Learned estimates of DFT results (not calculations).

ML-r²SCAN+rVV10 run on amorphous Sn50Si28Nb22 oxide (remark: a learned potential made the glass) finished: formation energy E_f = -2.29 eV/atom
ML-DFT (r2SCAN) run on amorphous Co68Nb18Ta7Fe7 (remark: a learned potential made the glass) finished: formation energy E_f = 0.06 eV/atom
ML-r²SCAN+rVV10 run on amorphous (SiO₂)₀.₄₁(CaO)₀.₃₁(HfO₂)₀.₂₈ (remark: a learned potential made the glass) finished: formation energy E_f = -3.34 eV/atom
ML-r²SCAN+rVV10 run on amorphous Ta53Ge19Co17Bi11 oxide (remark: a learned potential made the glass) finished: formation energy E_f = -2.53 eV/atom
ML-r²SCAN+rVV10 run on amorphous Hf68Ti13Y12Si7 oxide (remark: a learned potential made the glass) finished: formation energy E_f = -3.65 eV/atom
ML-r²SCAN+rVV10 run on amorphous Hf₀.₆₈Ta₀.₃₂O₁.₅₇₁N₀.₃₉₃ (remark: a learned potential made the glass) finished: formation energy E_f = -3.10 eV/atom
ML-r²SCAN+rVV10 run on amorphous Ge₁₄Sb₄₁Te₄₅ (remark: a learned potential made the glass) finished: formation energy E_f = 0.06 eV/atom
ML-r²SCAN+rVV10 run on amorphous (ZnO)₀.₄₈(SiO₂)₀.₃₁(WO₃)₀.₂₁ (remark: a learned potential made the glass) finished: formation energy E_f = -2.25 eV/atom
ML-DFT (r2SCAN) run on amorphous Zr₄₄Cu₃₈P₁₈ (remark: a learned potential made the glass) finished: formation energy E_f = -0.51 eV/atom
ML-r²SCAN+rVV10 run on amorphous In₄₁Zr₂₁Ge₃₈ (remark: a learned potential made the glass) finished: formation energy E_f = -0.11 eV/atom
ML-r²SCAN+rVV10 run on amorphous Ge25As59S16 (remark: a learned potential made the glass) finished: formation energy E_f = 0.02 eV/atom
ML-r²SCAN+rVV10 run on amorphous Al75B10P8Si7 oxide (remark: a learned potential made the glass) finished: formation energy E_f = -3.05 eV/atom